Estimated by a model fitted to DFT

{"formula": "monoclinic HfO2", "sg": "P21/c", "case": "Se on O's site next to Zr on Hf's site", "xc": "ML-HSE06", "remark": "shallow levels aren't counted", "(4+/6+) transition level above the valence band [eV]": 0.73}
{"formula": "InGaZnO4", "sg": "P2/m, #10", "case": "Zn-on-Ga antisite complexed with Hf substituting for Ga, ordered alloy phase", "xc": "ML-HSE06", "pair binding energy ((Hf_Ga–Zn_Ga)^× formed from Hf_Ga^• + Zn_Ga′, > 0 is attractive) [eV]": 0.51}
{"formula": "bixbyite In2O3", "sg": "Ia-3, #206", "case": "In-on-O antisite complexed with an In-on-O antisite", "xc": "ML-estimated HSE06", "pair binding energy (neutral defects, > 0 is attractive) [eV]": 2.49}
{"formula": "GaN", "case": "Cl interstitial complexed with Fe substituting for Ga", "xc": "ML-estimated HSE06", "pair binding energy ((Fe_Ga–Cl_i)′ formed from Fe_Ga^× + Cl_i′, > 0 is attractive) [eV]": 0.81}
{"formula": "alpha-quartz SiO2", "sg": "P3221", "case": "Na on Si's site next to interstitial Li", "xc": "ML-estimated HSE06", "pair binding energy ((Na_Si–Li_i)^•• formed from Na_Si^• + Li_i^•, > 0 is attractive) [eV]": 0.11}
{"formula": "3C-SiC", "sg": "F-43m, #216", "case": "Lu–vacancy pair moving on the Si sublattice, 3+ charge state", "xc": "ML-estimated r2SCAN", "migration barrier [eV]": 5.7}
{"formula": "ZnO", "case": "Re substituting for Zn complexed with F substituting for O", "xc": "ML-predicted HSE06", "remark": "shallow levels aren't counted", "(3+/4+) transition level above the valence band [eV]": 0.65}
{"formula": "h-BN", "sg": "P6_3/mmc, #194", "case": "Se substituting for N complexed with Ag substituting for B", "xc": "surrogate HSE06", "pair binding energy (neutral defects, > 0 is attractive) [eV]": 5.65}
{"formula": "anatase TiO2", "sg": "I4_1/amd, #141", "case": "Fe interstitial migration, 2+ charge state", "xc": "ML-predicted HSE06", "migration barrier [eV]": 0.85}
{"formula": "Ge", "case": "O interstitial complexed with a substitutional vanadium impurity", "xc": "ML-HSE06", "remark": "shallow levels aren't counted", "(−/+) transition level above the valence band [eV]": 0.47}
{"formula": "AlN", "case": "Zr substituting for Al complexed with Nb substituting for Al", "xc": "ML-predicted HSE06", "pair binding energy (neutral defects, > 0 is attractive) [eV]": 1.05}
{"formula": "α-Al2O3", "case": "Zn substituting for Al complexed with Re substituting for Al", "xc": "ML-HSE06", "pair binding energy (neutral defects, > 0 is attractive) [eV]": 4.28}